Estimates only: a machine-learned model predicted what each named method would give, and no value below is a calculation or measurement. Some random noise has been added.

The table lists the ML-estimated HSE06 incremental interstitial binding energy for the complex formed when an interstitial aluminum atom joins a dopant-vacancy complex of composition Se3V in diamond cubic Si (Fd-3m) (remark: all defects neutral) as 2.1 eV.
The ML-estimated HSE06 prediction for the trapping energy (energy released when the neutral cluster binds one more neutral interstitial) of diamond-cubic Ge (Fd-3m) containing niobium at an interstitial site attached to a vacancy with two In on neighbouring lattice sites is 2.25 eV.
According to ML-estimated r²SCAN, the segregation energy per atom (most stable interface position minus a position inside the semiconductor) for copper at an interstitial site at the interface of TiAl (L10) on SiGe(100) (remark: an idealized interface) equals -3.03 eV.
ML-estimated HSE06 | the Cr-Mn pair (Cr(Ge)–Mn(Ge)) in zinc-blende SiGe (F-43m, cubic, long-range-ordered alloy) | association energy (positive = bound) for neutral pair from neutral constituents | 0.32 eV
Modelling a substitutional selenium atom at the interface that SiGe(100) forms with a-SiO1.22N0.52 (remark: an idealized interface; a learned potential made the glass) with ML-estimated r²SCAN, one finds that the dopant segregation energy is -2.0 eV.
As for bismuth at a site normally held by Si at the SiGe(110) face beneath a layer of VGe2 (CrSi2 type) (remark: an idealized interface), the segregation energy with ML-estimated r²SCAN comes out at -1.2 eV.
